Surrogate-model predictions

According to ML-predicted r2SCAN+rVV10, HfMo2(100) on an Ir(100) substrate has a work per unit area to separate the interface into two free surfaces of 6.4 J/m2.
According to ML-predicted r2SCAN+rVV10, I4/mcm Pt3Ge(112) on Fm-3m Cu(111) has a work per unit area to separate the interface into two free surfaces of 3.2 J/m2.
At the ML-predicted r2SCAN+rVV10 level, the Ca-terminated CaZrO3(010) (orthorhombic perovskite structure)/Be(0001) interface (remark: this method failed a lab check: a work of adhesion's change between two substrates) shows a reversible work per unit area to separate the interface into two free surfaces of 1.3 J/m2.
According to ML-predicted r2SCAN+rVV10, P-6m2 ZrTe(11-20) on I-42m Ag2ZnSnS4(001) (remark: this method failed a lab check: work of separation) has a work per unit area to separate the interface into two free surfaces of 1.3 J/m2.
According to ML-predicted r2SCAN+rVV10, SbI3(0001) on a SrMg2Bi2(0001) substrate has a work per unit area to separate the interface into two free surfaces of 0.3 J/m2.
According to ML-predicted r2SCAN+rVV10, YSe(100) on a Zr3O(0001) substrate has a work per unit area to separate the interface into two free surfaces of 1.9 J/m2.
According to ML-predicted r2SCAN+rVV10, YSi(010) on a Cu3PSe4(010) substrate (remark: this method failed a lab check: work of separation) has a work per unit area to separate the interface into two free surfaces of 2.3 J/m2.
According to ML-predicted r2SCAN+rVV10, Fe3Al(110) on a PtAs2(110) substrate (remark: this method failed a lab check: work of separation) has a work per unit area to separate the interface into two free surfaces of 3.2 J/m2.
According to ML-predicted r2SCAN+rVV10, KrF2(101) on a ZnPdF6(01-12) substrate has a work per unit area to separate the interface into two free surfaces of 0.3 J/m2.
At the ML-predicted r2SCAN+rVV10 level, Pt(001) on Mo2N(101) (anti-anatase structure) (remark: this method has passed no lab check, and failed one on pairs that react) shows a reversible work per unit area to separate the interface into two free surfaces of 4 J/m2.
According to ML-predicted r2SCAN+rVV10, RbLuSe2(10-11) on a MgSiN2(100) substrate has a work per unit area to separate the interface into two free surfaces of 0.6 J/m2.
At the ML-predicted r2SCAN+rVV10 level, Ta5Ge3(110) on an Os(10-10) substrate shows a work per unit area to separate the interface into two free surfaces of 5.5 J/m2.
At the ML-predicted r2SCAN+rVV10 level, HfMo2(100) on a Ni3Sn4(20-1) substrate shows a work per unit area to separate the interface into two free surfaces of 3.8 J/m2.
According to ML-predicted r2SCAN+rVV10, ZrB2(11-20) on a CaS(100) substrate (remark: this method failed a lab check: work of separation) has a work per unit area to separate the interface into two free surfaces of 1 J/m2.
According to ML-predicted r2SCAN+rVV10, PtSe2(0001) on a BiO2(100) substrate (remark: this method failed a lab check: work of separation) has a work per unit area to separate the interface into two free surfaces of 0.3 J/m2.
At the ML-predicted r2SCAN+rVV10 level, NiSi(111) on a Bi2Ir2O7(110) substrate shows a work per unit area to separate the interface into two free surfaces of 3.6 J/m2.